1. Sb(0001) on Si-ended Mo3Si(110) (A15 structure): ML-r2SCAN+rVV10 (remark: this method failed a lab check) work of separation 1.21 J/m²
2. Pt3Sn(111) on MgO(001) (rock salt structure): ML-r2SCAN+rVV10 (remark: this method failed a lab check) work of separation 0.86 J/m²
3. RuAl(110) on top of rock salt-structured TaN(001): ML-r2SCAN+rVV10 (remark: this method failed a lab check) work of separation 3.48 J/m²
4. W(110) on top of InTaO4(010): ML-r2SCAN+rVV10 (remark: this method failed a lab check) work of separation 2.19 J/m²
5. Y(0001) on top of MgF2(101): ML-r2SCAN+rVV10 (remark: this method failed a lab check) work of separation 1.07 J/m²
6. Ir(111) on top of Mo-ended MoC(0001): ML-r2SCAN+rVV10 (remark: this method failed a lab check) work of separation 5.89 J/m²
7. Pt(111) on top of Pd2Si(0001): ML-r2SCAN+rVV10 (remark: this method failed a lab check) work of separation 3.54 J/m²
8. Na(110) on top of V2C(110): ML-r2SCAN+rVV10 (remark: this method failed a lab check) work of separation 1.34 J/m²
9. Cu3Au(111) on LiYF4(112) (scheelite structure): ML-r2SCAN+rVV10 (remark: this method failed a lab check) work of separation 0.44 J/m²
10. Pb(111) on ZrSi2(001) (C49 structure): ML-r2SCAN+rVV10 (remark: this method failed a lab check) work of separation 1.20 J/m²
11. Be(0001) on top of quartz-structured SiO2(0001): ML-r2SCAN+rVV10 (remark: this method failed a lab check) work of separation 0.19 J/m²
12. CoAl(110) on top of SrSnO3(001): ML-r2SCAN+rVV10 (remark: this method failed a lab check) work of separation 2.27 J/m²
13. Hf(0001) on top of SrO(001): ML-r2SCAN+rVV10 (remark: this method failed a lab check) work of separation 1.23 J/m²
14. Be(0001) on top of WO2(100): ML-r2SCAN+rVV10 (remark: this method failed a lab check) work of separation 1.88 J/m²
15. Nb(110) on top of B-ended ZrB2(0001): ML-r2SCAN+rVV10 (remark: this method failed a lab check) work of separation 6.52 J/m²
16. In(101) on Mo5Si3(101) (W5Si3 structure): ML-r2SCAN+rVV10 (remark: this method failed a lab check) work of separation 2.31 J/m²